- Pb(111) on Li-ended LiAlO2(101) (γ-LiAlO2 structure): ML-r2SCAN+rVV10 with HSE06 band edges Schottky barrier to the conduction band 2.81 eV